According to ML-r2SCAN with HSE06's shift, amorphous Ti64N36 oxide (remark: a learned potential made the glass; this method failed a lab check) has a predicted Tauc gap energy E_T of 3.8 eV.
According to ML-r²SCAN, Sr₅Al (space group #123) has a formation enthalpy of 0.0 eV atom⁻¹.